Estimated by a model fitted to DFT

At the ML-r2SCAN+rVV10 level, monoclinic Ni$_5$Ge$_3$(100) grown on face-centered cubic Ag(100) shows a work of separation per unit area of 2.3 J m⁻².